{"compound": "ScSeI", "space_group": "#59", "method": "ML-DFT (r2SCAN)", "ion-clamped dielectric constant (r²SCAN)": 6.12}
{"compound": "Ca2H2O", "space_group": "#72", "method": "ML-HSEsol", "high-frequency dielectric constant": 3.40}
{"compound": "ScRbSnCl6", "space_group": "#156", "method": "ML-r²SCAN+rVV10", "E_form [eV/atom]": -2.02}
{"compound": "C4H4Al2Br6N2", "space_group": "#14", "method": "ML-hybrid DFT (HSE06)", "predicted energy band gap [eV]": 3.33}